CuZn2(AsO4)2 (#2) by ML-r²SCAN -> effective mass of electrons 14.4 m0